Surrogate-model predictions

formula	symmetry	case	functional	binding energy for E_F pinned at mid-gap [eV]
HfO2	Pca21	Mg on Hf's site next to interstitial O	surrogate HSE06	-0.19